formula  space group  case  theory  remark  result
BiDy3O6  P21/m  interstitial Dy, in the growth that favours it most  ML-r2SCAN with HSE06 band edges  further charges may be stable  formation energy with Fermi level in mid gap 4.64 eV
AgAl2PSe2  #119  nitrogen substitutional on selenium (N_Se), optimal growth conditions for forming the defect  ML-r2SCAN+rVV10 with HSE06 band edges  further charges may be stable  formation energy with Fermi level in mid gap 2.21 eV
Cu2CdSnSeS3  #8  chlorine interstitial defect (Cl_i)  an ML model of the study of a defect (r2SCAN, against HSE06's band edges)  further charges may be stable  defect's formation energy in mid-gap, under the growth that favours it 2.75 eV
AlGeO3  P-31m  Br on O's site, in the growth that favours it most  ML-r2SCAN with HSE06 band edges  further charges may be stable  formation energy with Fermi level in mid gap 2.23 eV
scandium disilicate  #227  indium interstitial defect (In_i)  an ML model of the study of a defect (r2SCAN, against HSE06's band edges)  further charges may be stable  defect's formation energy in mid-gap, under the growth that favours it 7.00 eV
CaV2O6  C2/m  F on O's site, in the growth that favours it most  ML-r2SCAN with HSE06 band edges  further charges may be stable  formation energy with Fermi level in mid gap 0.05 eV
NaSbS2  C2/c  Pt on Sb's site, in the growth that favours it most  ML-r2SCAN with HSE06 band edges  further charges may be stable  formation energy with Fermi level in mid gap 0.55 eV
ErBi2O4F  #123  bismuth on the erbium site (Bi_Er), optimal growth conditions for forming the defect  ML-r2SCAN with HSE06 band edges  further charges may be stable  formation energy with Fermi level in mid gap 0.04 eV
half-Heusler LiAlGe  -  silver substitutional on germanium (Ag_Ge), optimal growth conditions for forming the defect  ML-r2SCAN with HSE06 band edges  further charges may be stable  formation energy with Fermi level in mid gap 1.60 eV
Ba2CaBi2  #36  manganese interstitial defect (Mn_i), optimal growth conditions for forming the defect  ML-r2SCAN+rVV10 with HSE06 band edges  further charges may be stable  formation energy with Fermi level in mid gap 1.07 eV
CaMgTi2O6  R3  interstitial Cu  an ML model of the study of a defect (r2SCAN, against HSE06's band edges, with one trapped carrier's self-interaction removed)  further charges may be stable  defect's formation energy in mid-gap, under the growth that favours it 1.85 eV
MgBeSe2  #122  yttrium substitutional on selenium (Y_Se), optimal growth conditions for forming the defect  ML-r2SCAN with HSE06 band edges  further charges may be stable  formation energy with Fermi level in mid gap 3.97 eV
Cd2BeTe3  #9  tellurium self-interstitial (Te_i), optimal growth conditions for forming the defect  ML-r2SCAN+rVV10 with HSE06 band edges  further charges may be stable  formation energy with Fermi level in mid gap 2.15 eV
Mg2SiSe4  #62  chromium substitutional on magnesium (Cr_Mg), optimal growth conditions for forming the defect  ML-r2SCAN with HSE06 band edges  further charges may be stable  formation energy with Fermi level in mid gap 0.46 eV
Lu2Ge3O9  #176  chlorine interstitial defect (Cl_i), optimal growth conditions for forming the defect  ML-r2SCAN with HSE06 band edges  further charges may be stable  formation energy with Fermi level in mid gap 2.13 eV
orthorhombic silver thiogallate  -  iron substitutional on gallium (Fe_Ga), optimal growth conditions for forming the defect  ML-r2SCAN with HSE06 band edges  further charges may be stable  formation energy with Fermi level in mid gap 0.21 eV
Ba2As6O11  #2  hydrogen interstitial defect (H_i), optimal growth conditions for forming the defect  ML-r2SCAN with HSE06 band edges  further charges may be stable  formation energy with Fermi level in mid gap 0.93 eV
Mg5CdS6  C2/m  interstitial H, in the growth that favours it most  ML-r2SCAN with HSE06 band edges  further charges may be stable  formation energy with Fermi level in mid gap 1.90 eV
LaAs3O9  P21/m  N on O's site, in the growth that favours it most  ML-r2SCAN with HSE06 band edges  further charges may be stable  formation energy with Fermi level in mid gap 4.04 eV
X1 phase YSO  -  phosphorus substitutional on silicon (P_Si), optimal growth conditions for forming the defect  ML-r2SCAN with HSE06 band edges  further charges may be stable  formation energy with Fermi level in mid gap -0.29 eV
B7AsP6  #146  hydrogen interstitial defect (H_i)  an ML model of the study of a defect (r2SCAN, against HSE06's band edges)  further charges may be stable  defect's formation energy in mid-gap, under the growth that favours it 3.15 eV
iron(III) tantalate  #109  chlorine substitutional on oxygen (Cl_O), optimal growth conditions for forming the defect  ML-r2SCAN with HSE06 band edges  further charges may be stable  formation energy with Fermi level in mid gap 1.39 eV
ZnBe4Te5  #160  silver interstitial defect (Ag_i)  an ML model of the study of a defect (r2SCAN, against HSE06's band edges)  further charges may be stable  defect's formation energy in mid-gap, under the growth that favours it 2.24 eV
BZO  #160  silver interstitial defect (Ag_i)  an ML model of the study of a defect (r2SCAN, against HSE06's band edges, with one trapped carrier's self-interaction removed)  further charges may be stable  defect's formation energy in mid-gap, under the growth that favours it 5.07 eV
Cs2Ag2ZnBi2  #12  zinc on the bismuth site (Zn_Bi), optimal growth conditions for forming the defect  ML-r2SCAN with HSE06 band edges  further charges may be stable  formation energy with Fermi level in mid gap 1.57 eV
BaGe6N8  #44  carbon substitutional on nitrogen (C_N), optimal growth conditions for forming the defect  ML-r2SCAN with HSE06 band edges  further charges may be stable  formation energy with Fermi level in mid gap 2.02 eV
CuInSe2  I-42d  Se vacancy  an ML model of the study of a defect (r2SCAN+rVV10, against HSE06's band edges)  further charges may be stable  defect's formation energy in mid-gap, under the growth that favours it 1.41 eV
Pb3O3C2  #63  boron substitutional on carbon (B_C)  an ML model of the study of a defect (r2SCAN, against HSE06's band edges)  further charges may be stable  defect's formation energy in mid-gap, under the growth that favours it 1.03 eV
Ca2CdN2  #139  oxygen substitutional on nitrogen (O_N), optimal growth conditions for forming the defect  ML-r2SCAN with HSE06 band edges  further charges may be stable  formation energy with Fermi level in mid gap 0.57 eV
Ca2Sn3O8  P63mc  interstitial S  an ML model of the study of a defect (r2SCAN, against HSE06's band edges)  further charges may be stable  defect's formation energy in mid-gap, under the growth that favours it 1.39 eV
BiCuPtO3  P212121  Ca on Bi's site, in the growth that favours it most  ML-r2SCAN with HSE06 band edges  further charges may be stable  formation energy with Fermi level in mid gap 0.59 eV
Na3B5O8S  P21/c  O vacancy, in the growth that favours it most  ML-r2SCAN with HSE06 band edges  further charges may be stable  formation energy with Fermi level in mid gap 2.00 eV